{"compound": "Ba6NaLi2Re3O18", "space_group": "#143", "method": "ML-HSE06", "high-frequency dielectric constant ε_∞": 3.80}
{"compound": "La2OSeF2", "space_group": "#176", "method": "ML-r²SCAN", "high-frequency dielectric constant ε_∞": 4.51}
{"compound": "Ac3Nb2N5S2", "space_group": "#139", "method": "ML-HSE06", "high-frequency dielectric constant ε_∞": 9.3}
{"compound": "Ti2CrAg9Se6S4", "space_group": "#24", "method": "ML-r²SCAN", "r2SCAN electronic dielectric constant": 8.6}